Neural-network predictions for possibly hypothetical materials.

With ML-r2SCAN+U and HSE06, we obtain for BaCo(SeO3)2 in #62 a high-frequency dielectric constant ε∞ of 3.3.
With ML-r2SCAN, we obtain for Ag3RhF6 in #69 a high-frequency dielectric constant ε∞ of 3.6.
Calculations on Ba6Mg2ZnTeO12 in #166 with ML-r2SCAN yield a high-frequency dielectric constant ε∞ of 3.8.
Calculations on Be2SiON2 in #26 with ML-r2SCAN and HSE06 yield a high-frequency dielectric constant ε∞ of 3.7.
Calculations on KNaPrNbO5 in P4/nmm with ML-r2SCAN yield a high-frequency dielectric constant ε∞ of 3.3.
With ML-r2SCAN+U and HSE06, we obtain for KFeBr3 in #62 a high-frequency dielectric constant ε∞ of 3.4.
Calculations on K2TiTeSe2 in #167 with ML-HSE06 yield a high-frequency dielectric constant ε∞ of 6.8.
With ML-r2SCAN+U and HSE06, we obtain for CaFeO2 in #12 a high-frequency dielectric constant ε∞ of 4.1.
Calculations on K2MnSiS4 in Pmn21 with ML-HSE06 yield a high-frequency dielectric constant ε∞ of 3.8.
With ML-r2SCAN, we obtain for PbBa2S4 in #62 a high-frequency dielectric constant ε∞ of 5.2.
Calculations on Ca2ZnSi3Os2O14 in #146 with ML-r2SCAN yield an ε∞ (r2SCAN) of 4.6.
With ML-r2SCAN, we obtain for CaEr2S4 in Pnma a high-frequency dielectric constant ε∞ of 5.6.